Estimated by a model fitted to DFT

Formula & Functional & Remark & Work of separation [J/m²] \\
\hline
LaSeF(10$\bar{1}$4)/Ba$_3$In$_2$O$_6$(001) & ML-predicted r2SCAN+rVV10 & - & 0.98 \\
TiRu(100)/α-W(110) & ML-predicted r2SCAN+rVV10 & - & 5.3 \\
Hf$_5$Al$_3$N(10$\bar{1}$0)/BiFeO$_3$(11$\bar{2}$0) & ML-predicted r2SCAN+rVV10 & this method failed a lab check: work of separation & 3.71 \\
R-3m KYS2(10-14) on F-43m SiGe(110) & ML-predicted r2SCAN+rVV10 & - & 0.69 \\